Machine-learning estimates, not calculations

formula	space group	system	method	remark	result
SiC	P63mc	Cu migration by the vacancy mechanism, 4H, on C's site, paired with a vacancy of C, charge -1	surrogate r2SCAN	-	hopping barrier for long-range diffusion 4.16 eV
wurtzite AlN	-	extra N atom between lattice sites next to the Co_i defect	ML-predicted HSE06	shallow levels aren't counted	thermodynamic charge transition level (0/-2) from the valence band 4.63 eV
bixbyite In2O3	-	C in place of one O atom paired with a K atom at an interstitial site	ML-estimated HSE06	shallow levels aren't counted	transition level above valence band (+5/+3) 1.89 eV
Ge	Fd-3m	Cd on interstitial sites, q = +2, diamond-cubic	ML-r2SCAN	-	activation energy for migration 0.43 eV
β-Ga2O3	-	Hf on Ga's site next to Si on O's site	ML-predicted HSE06	shallow levels aren't counted	location of ε(+3/+1) above the valence band edge 2.09 eV
zinc-blende GaAs	F-43m	Si on As's site next to interstitial N	ML-estimated HSE06	-	neutral complex dissociation energy 1.34 eV
SiGe, ordered as zinc blende (the real alloy is random)	-	nearest-neighbor pair of a Be atom occupying a Ge site and B on the Si site	ML-estimated HSE06	-	fixed-charge binding energy for B_Si(-1) + Be_Ge(-2) → B_Si–Be_Ge(-3) -1.2 eV
monoclinic HfO2	-	Ag on Hf's site next to Nb on Hf's site	ML-predicted HSE06	shallow levels aren't counted	transition level for -3/-4 relative to the VBM 5.24 eV
zircon-type HfSiO4	-	nearest-neighbour pair of the Mg-on-Si substitution and F at a site normally held by O	estimated HSE06	-	fixed-charge binding energy (q = -1) 1.87 eV
wurtzite GaN	-	single Nb atom replacing Ga adjacent to Zn at a site normally held by Ga	ML-HSE06	shallow levels aren't counted	position of the +1/0 level above the VBM 2.55 eV
rutile TiO2	-	C on Ti's site next to S on O's site	estimated HSE06	-	complex binding energy, C_Ti(0) + S_O(+8) → C_Ti–S_O(+8) 2.18 eV
rutile GeO2	-	interstitial Pt atom with charge +2	ML-estimated r2SCAN	-	migration barrier 1.23 eV
bixbyite Y2O3	-	N on O's site next to Nb on Y's site	estimated HSE06	-	binding energy (positive if they attract) (N_O(+3) + Nb_Y(+2) → N_O–Nb_Y(+5)) -0.99 eV
wurtzite ZnO	-	nearest-neighbor pair of titanium substituting for zinc and silicon on the zinc site	surrogate HSE06	-	association energy for Si_Zn(+2) + Ti_Zn(+2) → Si_Zn–Ti_Zn(+4) -1.7 eV
Al2O3	-	As in interstitial configuration [+3], θ-phase	ML-predicted r2SCAN	-	diffusion barrier 1.09 eV
C	Fd-3m	Be at a C site paired with interstitial Ni	ML-HSE06	-	binding energy (positive if they attract) (Be_C(-2) + Ni_i(0) → Be_C–Ni_i(-2)) 0.92 eV